A fitted model's guesses for possibly hypothetical materials (not simulated directly).

- AgCd3P6 (Pma2), at 300 K: ML-r2SCAN monoisotopic lattice thermal conductivity 2.29 W/m-K